Surrogate-model predictions

TiAl(101)/N-terminated ε-Fe2N-structured Ta2N(−12−11) interface by ML-estimated r2SCAN+rVV10 (remark: this method has passed no lab check, and failed one on pairs that react) => work of interfacial separation per unit area 3.9 J m⁻²
I4/mmm Sr4As2O(001) on I4/mmm Ca4P2O(001) by ML-estimated r2SCAN+rVV10 => interface separation energy 0.8 J m⁻²
CrSb(10-10)/PtCoO2(01-12) junction by ML-estimated r2SCAN+rVV10 => interface separation energy 2.1 J m⁻²
PdGe(101)/IrSi(011) junction by ML-estimated r2SCAN+rVV10 => interface separation energy 2.5 J m⁻²
Pnma PdGe(101) on C2/m Nb2Se(001) by ML-estimated r2SCAN+rVV10 => interface separation energy 1.4 J m⁻²
CuAu(101)/Ta5B6(010) junction by ML-estimated r2SCAN+rVV10 => interface separation energy 3.7 J m⁻²
Ni2Ge(100)/Bi4Ge3O12(100) junction by ML-estimated r2SCAN+rVV10 (remark: this method failed a lab check: work of separation) => interface separation energy 1.1 J m⁻²
P63/mmc Ti(0001) on P42/mmc PtS(110) by ML-estimated r2SCAN+rVV10 (remark: this method failed a lab check: work of separation) => interface separation energy 4.1 J m⁻²